Estimates for ideal, clean interfaces

film of trigonal Ta$_2$C (01$\bar{1}$1) on cubic SrTiO$_3$ (110)
functional: ML-estimated r2SCAN+rVV10
remark: this method failed a lab check: work of separation
work of interfacial separation: 2.25 J/m2

film of body-centered tetragonal In (101) on cubic Cu$_3$Au (111)
functional: ML-estimated r2SCAN+rVV10
work of interfacial separation: 2.05 J/m2

film of tetragonal NbAs (101) on defect chalcopyrite ZnAl$_2$Te$_4$ (100)
functional: ML-estimated r2SCAN+rVV10
remark: this method failed a lab check: work of separation
work of interfacial separation: 1.39 J/m2

P6/mmm TaB2(10-12) on Fm-3m HoS(100)
functional: ML-estimated r2SCAN+rVV10
work of interfacial separation: 2.16 J/m2